Estimates from a network trained on simulations for real and hypothetical materials (not calculations):

We ran ML-r²SCAN on La₂RuIrAl₄ [Pm] and found that its average speed of sound is 2.64 km/s.
We ran ML-r2SCAN+rVV10 on Ca₄Ag₃Bi₈ [P4̄m2] and found that its average speed of sound is 1.54 km/s.
We ran ML-r²SCAN on CaBa₁₄ZnO₁₆ [Pmmm] and found that its average speed of sound is 2.81 km/s.
When Ca₇Ga₃₅Cu₁₅Pd [P3̄c1] is calculated with ML-r²SCAN, the average speed of sound is 2.73 km/s.
We ran ML-r²SCAN on CoRh₄K₄ [I4/mmm] and found that its average speed of sound is 1.94 km/s.
We ran ML-r²SCAN on Ca2RhPt3Si4 [I4mm] and found that its average speed of sound is 2.82 km/s.
We ran ML-r²SCAN on Hf₃MnAl₃Ge₂ [P6̄2m] and found that its average speed of sound is 3.34 km/s.
When La2MgNi4Ge3 [P-4m2] is calculated with ML-r²SCAN, the average speed of sound is 2.59 km/s.
When BiSc₃O₆ [P1̄] is calculated with ML-r²SCAN, the average speed of sound is 3.67 km/s.
When ScZrCo₂ [Fm3̄m] is calculated with ML-r²SCAN, the average speed of sound is 3.71 km/s.
We ran ML-r²SCAN on Y₂Ni₃PdP₄ [P4̄m2] and found that its average speed of sound is 3.43 km/s.
We ran ML-r²SCAN on TbBiO₃ [R3̄] and found that its average speed of sound is 2.31 km/s.
We ran ML-r²SCAN on ZrTaCr [Imma] and found that its average speed of sound is 2.38 km/s.
We ran ML-r²SCAN on PdPt₇Zr₂ [P1̄] and found that its average speed of sound is 2.38 km/s.
We ran ML-r²SCAN on Co₃RhIr₁₂ [P4/mmm] and found that its average speed of sound is 3.46 km/s.
When low-temperature LaIr₂Si₂ is calculated with ML-r²SCAN, the average speed of sound is 3.47 km/s.